Values estimated by a neural network for materials that may not exist (not first-principles results).

the Zn(0001)/MoSi2N4 monolayer contact was studied in ML-r2SCAN+rVV10, where its unrelaxed work of adhesion equals 0.37 J m⁻².

Within ML-r2SCAN+rVV10, the Tl(10-10)/MoS2 monolayer contact is found to have an unrelaxed work of adhesion of 0.45 J m⁻².

Within ML-r2SCAN+rVV10, the TaSe2/ZrSe2 monolayer contact is found to have an unrelaxed work of adhesion of 0.26 J m⁻².

Within ML-r2SCAN+rVV10, the Cr(100)/MoSi2N4 monolayer contact is found to have an unrelaxed work of adhesion of 1.27 J m⁻².

the NbSe2/HfS2 monolayer contact was studied in ML-r2SCAN+rVV10, where its unrelaxed work of adhesion equals 0.26 J m⁻².

the ZrC(100)/GaS monolayer contact was studied in ML-r2SCAN+rVV10, where its unrelaxed work of adhesion equals 0.50 J m⁻².

monolayer WSSe (S side down) on NbSe2 was studied in ML-r2SCAN+rVV10, where its unrelaxed work of adhesion equals 0.30 J m⁻².

the Ir(110)/Bi2Te3 monolayer contact was studied in ML-r2SCAN+rVV10, where its unrelaxed work of adhesion equals 3.15 J m⁻².

monolayer SnS on Cd(0001) was studied in ML-r2SCAN+rVV10, where its unrelaxed work of adhesion equals 0.52 J m⁻².

Within ML-r2SCAN+rVV10, monolayer HfSe2 on HfN(100) is found to have an unrelaxed work of adhesion of 1.63 J m⁻².

Within ML-r2SCAN+rVV10, the Cd(0001)/PbI2 monolayer contact is found to have an unrelaxed work of adhesion of 0.26 J m⁻².

Within ML-r2SCAN+rVV10, the Ni(111)/WSSe monolayer (Se side down) contact is found to have an unrelaxed work of adhesion of 1.03 J m⁻².

the Pd(111)/GaSe monolayer contact was studied in ML-r2SCAN+rVV10, where its unrelaxed work of adhesion equals 1.13 J m⁻².

Within ML-r2SCAN+rVV10, monolayer BiOI on Ga(010) is found to have an unrelaxed work of adhesion of 0.26 J m⁻².

Within ML-r2SCAN+rVV10, monolayer PtTe2 on Hf(0001) is found to have an unrelaxed work of adhesion of 2.05 J m⁻².

the NiSi2(110)/BiOI monolayer contact was studied in ML-r2SCAN+rVV10, where its unrelaxed work of adhesion equals 0.29 J m⁻².

the graphite/BiOCl monolayer contact was studied in ML-r2SCAN+rVV10, where its unrelaxed work of adhesion equals 0.25 J m⁻².

monolayer α-In2Se3 (tetrahedral In down) on Au(100) was studied in ML-r2SCAN+rVV10, where its unrelaxed work of adhesion equals 0.57 J m⁻².

the Re(0001)/α-In2Se3 monolayer (tetrahedral In down) contact was studied in ML-r2SCAN+rVV10, where its unrelaxed work of adhesion equals 3.04 J m⁻².

the RhTe2/ZrS2 monolayer contact was studied in ML-r2SCAN+rVV10, where its unrelaxed work of adhesion equals 0.28 J m⁻².

monolayer MoTe2 on Au(110) was studied in ML-r2SCAN+rVV10, where its unrelaxed work of adhesion equals 0.91 J m⁻².

Within ML-r2SCAN+rVV10, the TaN(100)/GaS monolayer contact is found to have an unrelaxed work of adhesion of 2.09 J m⁻².

Within ML-r2SCAN+rVV10, the Pb(110)/ZrNCl monolayer contact is found to have an unrelaxed work of adhesion of 0.31 J m⁻².

Within ML-r2SCAN+rVV10, the Au(100)/SnSe monolayer contact is found to have an unrelaxed work of adhesion of 1.02 J m⁻².

monolayer GaS on Cu3Au(111) was studied in ML-r2SCAN+rVV10, where its unrelaxed work of adhesion equals 0.50 J m⁻².

the Rh(110)/MoSi2N4 monolayer contact was studied in ML-r2SCAN+rVV10, where its unrelaxed work of adhesion equals 0.82 J m⁻².

Within ML-r2SCAN+rVV10, the Pt(110)/phosphorene monolayer contact is found to have an unrelaxed work of adhesion of 3.75 J m⁻².

the Nb(110)/SnSe2 monolayer contact was studied in ML-r2SCAN+rVV10, where its unrelaxed work of adhesion equals 6.89 J m⁻².

the Mg(0001)/MoS2 monolayer contact was studied in ML-r2SCAN+rVV10, where its unrelaxed work of adhesion equals 0.64 J m⁻².

the CoSi2(110)/phosphorene monolayer contact was studied in ML-r2SCAN+rVV10, where its unrelaxed work of adhesion equals 1.93 J m⁻².

Within ML-r2SCAN+rVV10, the CoSi2(111)/WSe2 monolayer contact is found to have an unrelaxed work of adhesion of 0.38 J m⁻².

Within ML-r2SCAN+rVV10, the Ag(110)/GeS monolayer contact is found to have an unrelaxed work of adhesion of 0.88 J m⁻².